compound & theory & remark & separation work [J/m²] \\
\hline
W (110) on top of 4H-structured SiC (11$\bar{2}$0) & ML-r²SCAN+rVV10 & this method failed a lab check & 4.03 \\